AcSc2As2 (I4/mmm) | ML-r2SCAN | K_0: 70 GPa